Surrogate-model predictions

## zinc-blende InP (space group F-43m), Ga on P's site next to interstitial H
ML-HSE06 results
binding energy (positive if they attract) (Ga_P(-2) + H_i(+1) → Ga_P–H_i(-1)): 1.37 eV

## diamond cubic Si, complex of sodium at an interstitial site and a vacancy
surrogate HSE06 results
binding energy (positive if they attract) (v_Si(-2) + Na_i(+1) → v_Si–Na_i(-1)): 1.32 eV

## hexagonal La2O3, complex of a selenium-for-oxygen substitution and a carbon-for-lanthanum substitution
ML-HSE06 results
remark: shallow levels aren't counted
transition level below conduction band (-1/-3): 1.29 eV

## GaAs (space group F-43m), Cl migration by the vacancy mechanism, zinc-blende, on As's site, paired with a vacancy of As, charge +1
ML-r²SCAN results
migration barrier: 2.56 eV

## 4H-SiC, complex of copper at an interstitial site and chlorine at an interstitial site
surrogate HSE06 results
binding energy (positive if they attract) (between neutral defects): 2.21 eV

## β-Si3N4, complex of a tin-for-silicon substitution and an aluminum-for-silicon substitution
estimated HSE06 results
remark: shallow levels aren't counted
transition level above valence band (-1/-3): 4.64 eV

## hexagonal BN, complex of iron at an interstitial site and a lithium-for-boron substitution
surrogate HSE06 results
remark: shallow levels aren't counted
transition level below conduction band (0/-1): 3.09 eV

## zincblende CdTe, diffusion of cadmium-site lanthanum via cadmium vacancies, q=-1
ML-r²SCAN results
migration barrier: 1.43 eV

## rhombohedral LaAlO3, aluminum divacancy
ML-predicted HSE06 results
remark: shallow levels aren't counted
transition level below conduction band (-3/-4): 3.75 eV

## wurtzite ZnO, complex of a phosphorus-for-oxygen substitution and a lanthanum-for-zinc substitution
surrogate HSE06 results
binding energy (positive if they attract) (Fermi level at the conduction band's bottom): 0.51 eV

## InGaZnO4 (space group P2/m), La on Ga's site next to Li on In's site, an ordered alloy
estimated HSE06 results
remark: shallow levels aren't counted
transition level above valence band (+1/0): 0.55 eV

## alpha-quartz SiO2 (space group P3221), interstitial F next to interstitial Na
surrogate HSE06 results
remark: shallow levels aren't counted
transition level above valence band (+1/0): 0.89 eV